| crystal | space group | system | functional | remark | result |
|---|---|---|---|---|---|
| TaAs2 | Pmmm | migration of the As vacancy, path: the easiest | ML-r2SCAN on a learned potential's paths | - | Em 0.8 eV |
| Gd2V6Mo3Pd6O33 | C2 | - | ML-r2SCAN+U, with HSE06's ε∞ | - | static εr 11 |
| (0 0 1) BaIn2Te2S2 surface | F222 | - | ML-r2SCAN+rVV10 | - | surface formation energy 0.5 J/m^2 |
| Ag3AuSe2 | R32 | - | ML-DFT (r2SCAN) | - | B0 49 GPa |
| Ga4SiC4 | Imm2 | - | ML-DFT (r2SCAN) | - | mean linear CTE at 300 K 5 ppm/°C |
| crystalline Nb3YN4 gate electrode on a-Al2O3, interfacial oxygen 4.5 nm⁻² | - | - | ML-DFT (r2SCAN) | a learned potential made the glass; this method failed a lab check | effective work function 4.9 eV |
| Tl(0001)/ML ZrSe2 | - | - | ML-r2SCAN+rVV10 with HSE06 band edges | this method failed a lab check | φBn 0.2 eV |
| bilayer Zr2PTe2 | - | - | ML-r2SCAN+rVV10 | this method failed a lab check | work of separation 0.36 J/m^2 |
| monolayer Bi2Se3 on RhTe2 | - | - | ML-r2SCAN+rVV10 with HSE06 band edges | this method failed a lab check | φBn -0.4 eV |
| Y2Re4RuRh6C4 | I-4 | - | ML-r2SCAN+D4 | - | ΔHf -0.2 eV atom⁻¹ |
| BiGaIr2S6 | P21/m | F on S's site | ML-hybrid DFT (HSE06) | further charges may be stable | donor level (0/+) above Ev 1.0 eV |
| stack with a mixed oxide of lanthanum (75%) and scandium (25%) between amorphous SiO2 and amorphous HfO2 | - | - | ML-DFT (r2SCAN) | a learned potential made the glass; this method failed a lab check; the HfO2 is largely crystalline | threshold voltage shift ΔVth -0.54 V |